Ca2Y3Rh2 (#47) was studied in ML-r2SCAN meta-GGA, where its energy of the lowest plasmon mode equals 10.7 eV.
Within ML-r2SCAN meta-GGA, V2PSe (P-4m2) is found to have an energy of the lowest plasmon mode of 20.9 eV.
Within ML-r2SCAN meta-GGA, ScTiPtGa (#38) is found to have an energy of the lowest plasmon mode of 14.3 eV.
Within ML-r2SCAN meta-GGA, Pr9P4 (#87) is found to have an energy of the lowest plasmon mode of 13.5 eV.
Within ML-r2SCAN meta-GGA, Zr2GeC (P63/mmc) is found to have an energy of the lowest plasmon mode of 18.3 eV.
LuAgBi4Pd3Rh (#164) was studied in ML-r2SCAN+rVV10, where its energy of the lowest plasmon mode equals 12.8 eV.
Mg6Ag5Zn (#10) was studied in ML-r2SCAN meta-GGA, where its energy of the lowest plasmon mode equals 8.7 eV.
Sc2AuGa (#11) was studied in ML-r2SCAN meta-GGA, where its energy of the lowest plasmon mode equals 13.2 eV.
TbCu4Ru (#216) was studied in ML-r2SCAN meta-GGA, where its energy of the lowest plasmon mode equals 10.1 eV.
W2Mo2C3 (#111) was studied in ML-r2SCAN meta-GGA, where its energy of the lowest plasmon mode equals 22.8 eV.
Y6Mg4PtAu2 (#8) was studied in ML-r2SCAN meta-GGA, where its energy of the lowest plasmon mode equals 11.8 eV.
Within ML-r2SCAN meta-GGA, NbTa2N4 (Cmcm) is found to have an energy of the lowest plasmon mode of 19.3 eV.
Within ML-r2SCAN meta-GGA, Pt5AuP (P4/mmm) is found to have an energy of the lowest plasmon mode of 23.1 eV.
Hf3LaRu4 (#47) was studied in ML-r2SCAN meta-GGA, where its energy of the lowest plasmon mode equals 12.5 eV.
SeNiZn4 (#123) was studied in ML-r2SCAN meta-GGA, where its energy of the lowest plasmon mode equals 14.3 eV.
Cu2CaAl (#59) was studied in ML-r2SCAN meta-GGA, where its energy of the lowest plasmon mode equals 11.6 eV.